Estimates for ideal, clean interfaces

ML-predicted r2SCAN+rVV10 predicts that Fd-3m Mg2GeO4(111) on P-3m1 Cs2PtC2(10-10) has an ideal work of separation of 0.79 J/m^2. ML-predicted r2SCAN+rVV10 predicts that the Mo₅Ge₃(100) (I4/mcm)/LaBO₃(101) (Pnma) interface (remark: this method failed a lab check: work of separation) has an ideal work of separation of 1.23 J/m^2. ML-predicted r2SCAN+rVV10 gives the NiSb₂(010) (Pnnm)/La(100) (Fm-3m) interface an ideal work of separation of 2.33 J/m^2. ML-predicted r2SCAN+rVV10 predicts that the W₂B(101) (I4/mcm)/MgTe(10-10) (P6₃mc) interface (remark: this method failed a lab check: work of separation) has an ideal work of separation of 1.51 J/m^2. ML-predicted r2SCAN+rVV10 gives Cmcm YSi(001) on Fd-3m Ge(110) (remark: this method failed a lab check: work of separation) an ideal work of separation of 1.73 J/m^2. ML-predicted r2SCAN+rVV10 gives Pnma Pt2Ge3(100) on Immm K2PtS2(011) (remark: this method failed a lab check: work of separation) an ideal work of separation of 0.87 J/m^2. ML-predicted r2SCAN+rVV10 gives the NbSi₂(0001) (P6₂22)/NdSe(100) (Fm-3m) interface an ideal work of separation of 1.92 J/m^2. ML-predicted r2SCAN+rVV10 gives the Ir₂Si(100) (Pnma)/VB(001) (Cmcm) interface an ideal work of separation of 5.2 J/m^2. ML-predicted r2SCAN+rVV10 predicts that Pm-3m ScAl3(100) on Pnnm OsP2(101) (remark: this method failed a lab check: work of separation) has an ideal work of separation of 3.33 J/m^2. ML-predicted r2SCAN+rVV10 gives the CaF₂(111) (Fm-3m)/AgTcO₄(101) (I4₁/a) interface an ideal work of separation of 0.51 J/m^2. ML-predicted r2SCAN+rVV10 predicts that the interface between Pb(001) and NaCl(110) (remark: this method failed a lab check: a work of adhesion's change between two substrates) has an ideal work of separation of 0.28 J/m^2. ML-predicted r2SCAN+rVV10 predicts that Pm-3m TbMg(111) on P-31c Ti6O(10-10) has an ideal work of separation of 2.96 J/m^2. ML-predicted r2SCAN+rVV10 gives Fd-3m NdMg2(111) on Pm-3m TbMg(110) an ideal work of separation of 1.55 J/m^2. ML-predicted r2SCAN+rVV10 predicts that Fd-3m LuRh2(111) on Pm-3m YMg(100) has an ideal work of separation of 3.74 J/m^2. ML-predicted r2SCAN+rVV10 predicts that I4/mcm Mo5Si3(110) on Fm-3m K2Se(111) (remark: this method failed a lab check: work of separation) has an ideal work of separation of 0.5 J/m^2. ML-predicted r2SCAN+rVV10 predicts that the Ti₂AlN(0001) (P6₃/mmc)/Ag(110) (Fm-3m) interface has an ideal work of separation of 3.09 J/m^2. ML-predicted r2SCAN+rVV10 predicts that the Au(100) (Fm-3m)/VTc(110) (Pm-3m) interface has an ideal work of separation of 3.92 J/m^2. ML-predicted r2SCAN+rVV10 predicts that the NbIr₃(111) (Pm-3m)/K₂Pt(111) (Fm-3m) interface (remark: this method failed a lab check: work of separation) has an ideal work of separation of 1.8 J/m^2. ML-predicted r2SCAN+rVV10 predicts that the K(111) (Im-3m)/NdSF(001) (P4/nmm) interface (remark: this method failed a lab check: work of separation) has an ideal work of separation of 0.71 J/m^2. ML-predicted r2SCAN+rVV10 gives the AuSn(10-11) (P6₃/mmc)/ZrTe₂(0001) (P-3m1) interface an ideal work of separation of 0.67 J/m^2. ML-predicted r2SCAN+rVV10 gives the LaSeF(10-10) (P6₃/mmc)/Nb₂Se₉(001) (P-1) interface an ideal work of separation of 0.35 J/m^2. ML-predicted r2SCAN+rVV10 gives Pm-3m HoRh(100) on Pm-3m ScPt(111) an ideal work of separation of 3.81 J/m^2. ML-predicted r2SCAN+rVV10 gives the Ti₃O(0001) (P-31c)/HfB₁₂(111) (Fm-3m) interface an ideal work of separation of 8.7 J/m^2. ML-predicted r2SCAN+rVV10 predicts that the CuAl(001) (C2/m)/InP(100) (F-43m) interface (remark: this method failed a lab check: work of separation) has an ideal work of separation of 2.3 J/m^2. ML-predicted r2SCAN+rVV10 gives the Ti₃Ge(110) (I-4)/MoO₂(001) (P4₂/mnm) interface an ideal work of separation of 3.58 J/m^2. ML-predicted r2SCAN+rVV10 gives Fm-3m DyH2(110) on Pm-3m VRh3(100) an ideal work of separation of 2.87 J/m^2. ML-predicted r2SCAN+rVV10 gives the Hf(0001) (P6₃/mmc)/ZrB₂(11-20) (P6/mmm) interface an ideal work of separation of 4.78 J/m^2. ML-predicted r2SCAN+rVV10 predicts that the Au(110) (Fm-3m)/Cu₃PSe₄(110) (Pmn2₁) interface (remark: this method failed a lab check: work of separation) has an ideal work of separation of 0.89 J/m^2. ML-predicted r2SCAN+rVV10 gives the TiAl(001) (P4/mmm)/YB₄(001) (P4/mbm) interface an ideal work of separation of 5.42 J/m^2. ML-predicted r2SCAN+rVV10 predicts that the V₃Sb(100) (Pm-3n)/YbSi₂(11-20) (P6/mmm) interface has an ideal work of separation of 2.55 J/m^2. ML-predicted r2SCAN+rVV10 gives the HfMo₂(100) (Fd-3m)/BeSe(110) (F-43m) interface (remark: this method failed a lab check: work of separation) an ideal work of separation of 1.91 J/m^2. ML-predicted r2SCAN+rVV10 gives the Ta₃B₂(110) (P4/mbm)/TaO₂(100) (P4₂/mnm) interface an ideal work of separation of 2.94 J/m^2.